| Formula | Symmetry | Method | Resistivity times mean free path along worst axis [×10⁻¹⁶ Ω m²] |
|---|---|---|---|
| Pt5 Rh6 Ta1 | P-42m, tetragonal | ML-r2SCAN | 9.3 |
| Ti4Os5Si | P-62m | ML-r2SCAN | 93 |
| Al1 Ge1 Pd2 | P-62m, hexagonal | ML-r2SCAN | 16.9 |
| C6 Ga6 N4 Nb10 Zr7 | I4/m, tetragonal | ML-r2SCAN | 49.0 |